Estimates from a network trained on simulations for materials that may not exist.

Formula	Space group	Functional	Cohesive energy with spin-orbit coupling [eV/atom]
Fe9Al2Mn8Si3	Cm	ML-r²SCAN	4.1
Ni5Hf2Ge	Pbam	ML-r²SCAN	5.3
Cu14Ni9SbAu14	C2/m	ML-r²SCAN	3.9
YIn3SnPd2Au6	Pmm2	ML-r²SCAN	3.8
NaTaPd4	C2/m	ML-r²SCAN	4.5
FrLi2PS4	Cm	ML-r²SCAN	3.5
Pt8Ru3Sn8Ni2Fe9	I-4m2	ML-r²SCAN	4.7
Mo5W2	R-3m	ML-r²SCAN	6.2
Mo2CaO4	I-4m2	ML-r²SCAN	5.7
TiAlLi2Te4	I-42m	ML-r2SCAN+rVV10	3.4
BaPd3	R-3m	ML-r²SCAN	4.1
Y4Pt2Sn5	P2/m	ML-r²SCAN	4.7
La2Ni4CuSn3	P-4m2	ML-r²SCAN	4.4
Cu2ZnGeTe3S	Cm	ML-r2SCAN+rVV10	3.2
Pt8In4Zn3Mn	P-6m2	ML-r²SCAN	4.1
Nb9CeSi3S12	I4mm	ML-r2SCAN+rVV10	5.8
Ga2Pd2Rh	P-3m1	ML-r²SCAN	4.4
AuAl5Si4	P3	ML-r²SCAN	4.0
FeMn3Se8N8	C2/m	ML-r2SCAN+rVV10	3.8
Mo2RhIr	Pmm2	ML-r²SCAN	6.1
Sb4PdAgCu2	R-3m	ML-r²SCAN	3.1
In3OsBa2Sb4	P-4m2	ML-r²SCAN	3.3
Rh4GeIr2Zn	R-3m	ML-r²SCAN	5.1
Au4PdIr3CuGa3La4	P-4m2	ML-r²SCAN	4.8